Machine-learning estimates, not calculations

wurtzite ZnO, C on O's site next to Na on Zn's site by ML-estimated HSE06 -> binding energy with the Fermi level at mid-gap 0.6 eV
α-GaN, Li replacing a Ga atom next to Sn at a Ga site by ML-predicted HSE06 -> binding energy (positive if they attract) (Li_Ga(-1) + Sn_Ga(+1) → Li_Ga–Sn_Ga(0)) 0.63 eV
Ga2O3 (C2/m), vanadium migration by the interstitial mechanism, β-phase, charge +5 by estimated DFT (r2SCAN) -> migration barrier 1.04 eV
zinc-blende GaAs, S-on-As substitution paired with the Li_Ga substitutional defect at nearest-neighbour distance by estimated HSE06 (remark: shallow levels aren't counted) -> position of the 0/-1 level above the VBM 0.04 eV
monoclinic HfO2, Ba_Hf-C_i pair by ML-predicted HSE06 (remark: shallow levels aren't counted) -> thermodynamic charge transition level (-3/-4) from the valence band 4.27 eV
low quartz (SiO2), one O atom in an interstitial position next to substitutional Be on the Si site by estimated HSE06 -> neutral complex dissociation energy 2.77 eV
crystalline InGaZnO4, with Ga and Zn ordered in rows, Ba on Ga's site next to a vacancy of Ga by ML-estimated HSE06 (remark: shallow levels aren't counted) -> transition level above valence band (-1/-3) 2.21 eV
Hf0.5Zr0.5O2 in hafnia's polar orthorhombic form, with Hf and Zr in alternate (001) planes, F substituting for O as a nearest neighbour of one Mn atom in place of a host Hf atom by surrogate HSE06 -> neutral binding energy 3.69 eV
germanium, Al on Ge's site next to In on Ge's site by ML-HSE06 -> binding energy of the neutral pair -0.12 eV
alpha-Al2O3 (R-3c), single Li atom replacing Al and the Mn_Al substitutional defect on neighbouring sites by ML-HSE06 (remark: shallow levels aren't counted) -> (+3/+2) level measured from the valence band maximum 0.03 eV
GaSb (F-43m), 0 state of interstitial Pd, zinc-blende by ML-predicted r2SCAN -> long-range migration barrier 0.29 eV
monoclinic ZrO2, Ni_i interstitial beside fluorine on the oxygen site by ML-estimated HSE06 -> fixed-charge binding energy for F_O(+1) + Ni_i(+1) → F_O–Ni_i(+2) -0.16 eV